# Predictions of a model fitted to DFT for known or invented materials

When the (20-1) Hg20NdSr3 surface (C2/m, No. 12) is calculated with ML-r²SCAN, the work function φ is 3.67 eV. We ran ML-r²SCAN on Au and Mg on each other's sites in Au6MgPd (R3m, No. 160) (charge: 0) and found that its antisite pair formation energy (nearby sites) is 0.13 eV. We ran ML-r²SCAN on a dilute Sr solute in Ag and found that its solution energy E_sol (elemental solute reference) is 0.23 eV. When the (010) CsHO4S surface (P2_1/c, No. 14) (from the bulk band edges) is calculated with ML-r2SCAN+rVV10, the IP is 7.25 eV. When Ru(0001) on W2C(101) (ζ-Fe2N structure) is calculated with ML-r2SCAN+rVV10 (remark: this method failed a lab check), the interface separation energy is 4.73 J m-2. We ran ML-r2SCAN with HSE06 band edges on interstitial H in Y2O2S (P-3m1) (in the growth that favours it most) (remark: further charges may be stable) and found that its defect formation energy at mid-gap is 1.66 eV. When a dilute Ir solute in Fe (P6_3/mmc, No. 194) is calculated with ML-r²SCAN, the solution energy E_sol (elemental solute reference) is -0.38 eV. We ran ML-HSE06 + spin-orbit coupling on AlAsSb (Sb content 6.25%)/InAlAs (In content 37.5%), coherently strained to (001)-oriented GaSb (remark: this method failed a lab check) and found that its barrier height for holes going from AlAs0.9375Sb0.0625 to In0.375Al0.625As is 0.00 eV. When a TiN (001)/La2SiO5 (100) stack is calculated with ML-r2SCAN+rVV10 (remark: this method failed a lab check), the interface separation energy is 1.11 J m-2. When Ca4MgTe5 (R-3m, No. 166) (calculated at 300 K) is calculated with ML-r2SCAN+rVV10, the isotopically pure κ_ph is 4.1 W m-1 K-1. When crystalline MoTiN2/amorphous ZrO2, with 4.5 interfacial O atoms per nm² is calculated with ML-r²SCAN (remark: a learned potential made the glass; this method failed a lab check), the effective gate work function φ_m,eff is 5.01 eV. We ran ML-r²SCAN on the (001) Gd2O12W3 surface (P-42_1m, No. 113) (from the bulk band edges) and found that its IP is 9.16 eV. We ran ML-r2SCAN+rVV10 on amorphous Si45Sr39Ti16 oxide (remark: a learned potential made the glass) and found that its density is 3.54 g/cm3. When Br4K2Zn (Cc, No. 9) is calculated with ML-r2SCAN and r2SCAN+rVV10, the static relative permittivity is 6.30. When amorphous Nb64B23Hf13 oxide is calculated with ML-r2SCAN+rVV10 (remark: a learned potential made the glass), the formation energy is -2.88 eV atom⁻¹. We ran ML-r²SCAN on AlCr/amorphous ZrO2 (remark: a learned potential made the glass) and found that its work of separation with slabs frozen at the interface geometry is 2.15 J m-2.